Machine-learning estimates, not calculations

formula, symmetry, case, functional, remark, result
alpha-Al2O3, R-3c, Be_Al-V_Al pair, ML-HSE06, -, "complex binding energy, Be_Al(-1) + v_Al(0) → Be_Al–v_Al(-1) 0.74 eV"
4H-SiC, -, H on C's site next to interstitial Cr, estimated HSE06, shallow levels aren't counted, transition level above valence band (+2/+1) 0.3 eV
SiGe, F-43m, "+2 state of mobile interstitial Ni, ordered zinc-blende", estimated r2SCAN, -, energy barrier for diffusion (excluding formation) 0.6 eV
h-BN, -, Mg_B-Mo_B pair, estimated HSE06, -, binding energy associated with Mg_B(-1) + Mo_B(0) → Mg_B–Mo_B(-1) 0.85 eV
orthorhombic Si2N2O, -, single H interstitial next to the Na-on-Si substitution, ML-HSE06, -, E_B (neutral) 5.53 eV
monoclinic HfO2, -, one Mo atom in place of a host Hf atom next to the In-on-Hf substitution, ML-HSE06, shallow levels aren't counted, transition level above valence band (+2/+1) 0.15 eV
zinc-blende GaAs, -, I on As's site next to Si on Ga's site, ML-estimated HSE06, shallow levels aren't counted, thermodynamic charge transition level (+3/+1) from the valence band 0.74 eV
bixbyite Y2O3, -, "extra, interstitial Fe atom paired with interstitial O", estimated HSE06, -, binding energy of the complex formed via Fe_i(0) + O_i(-2) → Fe_i–O_i(-2) 0.21 eV
silicon, -, Sn_Si-Fe_i pair, surrogate HSE06, -, binding energy (positive if they attract) (Sn_Si(0) + Fe_i(+1) → Sn_Si–Fe_i(+1)) 0.04 eV
2H-MoS2, P63/mmc, Al in place of one Mo atom paired with an O_i interstitial, ML-HSE06, -, pair binding energy at total charge -1 0.43 eV
wurtzite AlN, -, Ga atom occupying an Al site paired with a Mn atom occupying an Al site, surrogate HSE06, shallow levels aren't counted, energy of the +2/+1 transition above the valence band top 0.68 eV
CaF2, Fm-3m, 1NN complex of Cu at an interstitial site with K on the Ca sublattice, ML-estimated HSE06, -, binding energy (positive if they attract) (K_Ca(-1) + Cu_i(+1) → K_Ca–Cu_i(0)) 0.68 eV
LiTaO3, R3c, "-1 state of the interstitial Au atom, rhombohedral", surrogate r2SCAN, -, rate-limiting migration barrier 1.06 eV
quartz-type GeO2, -, interstitial Cl next to interstitial Cr, ML-HSE06, shallow levels aren't counted, transition level above valence band (+1/0) 3.93 eV
α-quartz SiO2, -, complex of F on the O site and a Na_i interstitial, estimated HSE06, shallow levels aren't counted, "0/-2 level, VBM-referenced 7.59 eV"
Si3N4, P63/m, "Pd in interstitial configuration carrying total charge +2, β-phase", ML-estimated HSE06, -, migration barrier 0.37 eV
zinc-blende InP, F-43m, Cl substituting for P immediately neighbouring Sb occupying one In site, estimated HSE06, -, binding energy when E_F lies at mid-gap -0.05 eV
hexagonal La2O3, -, "interstitial Re atoms, q = +1", estimated r2SCAN, -, migration energy 1.72 eV
monoclinic ZrO2, -, Ba on Zr's site next to Cu on Zr's site, ML-HSE06, shallow levels aren't counted, -4/-5 charge-state transition energy above the VBM 3.58 eV
rhombohedral LaAlO3, R-3c, nearest-neighbor pair of substitutional Mo on the La sublattice and a F atom occupying an O site, estimated HSE06, shallow levels aren't counted, (-1/-2) level measured from the valence band maximum 5.27 eV
rutile SnO2, -, N at an interstitial site paired with vanadium at an interstitial site, ML-predicted HSE06 hybrid DFT, -, E_bind for neutral pair from neutral constituents (isolated defects minus complex) 2.16 eV
wurtzite GaN, P63mc, substitutional Ca on the Ga sublattice next to Y replacing a Ga atom, ML-estimated HSE06, -, complex binding energy with E_F at mid-gap -0.07 eV
cubic Sc2O3, Ia-3, O in place of one Sc atom beside Na replacing a Sc atom, ML-predicted HSE06, -, binding energy of the -7 complex -1.58 eV
β-Ga2O3, -, complex of the Sr_Ga substitutional defect and the Si-on-Ga substitution at nearest-neighbour separation, ML-predicted HSE06, -, binding energy (positive if they attract) (Fermi level at the host's own trapped hole's level) 0.02 eV
HfSiO4, I41/amd, 1NN complex of Te on the O sublattice with P on the O sublattice, ML-predicted HSE06, -, binding energy for E_F pinned at mid-gap 0.66 eV
HfZrO4, Pc, "complex of a carbon atom occupying an oxygen site and lutetium replacing a zirconium atom, an ordered alloy", estimated HSE06, -, equilibrium binding energy at the host's own trapped hole's level 0.84 eV
zircon-type ZrSiO4, -, Ag on Si's site next to a vacancy of O, estimated HSE06, -, binding energy for Ag_Si(-1) + v_O(+2) → Ag_Si–v_O(+1) 2.94 eV
wurtzite ZnO, P63mc, Cu-on-Zn substitution directly beside C at a site normally held by O, ML-HSE06, shallow levels aren't counted, transition level above valence band (+2/+1) 0.92 eV
AlAs, F-43m, "lithium hopping via vacancies, zinc-blende, on Al's site, paired with a vacancy of Al, charge -5", ML-estimated r2SCAN, -, activation energy for migration 1.65 eV
alpha-Ge, -, complex of vanadium at a substitutional site and Ag at a substitutional site, ML-estimated HSE06, -, E_bind for Fermi energy at the conduction band edge (isolated defects minus complex) 0.57 eV
cuprite Cu2O, -, V_Cu defect with one Si atom in place of a host O atom as its nearest neighbour, estimated HSE06, -, pair binding energy at total charge 0 1.54 eV